## PrSF (0001) (R-3m)
ML-r2SCAN results
remark: 4f levels left out
ionization energy: 6.02 eV

## Ga4GeSi2As6Se3 (100) (C2)
ML-r2SCAN results
ionization energy: 5.42 eV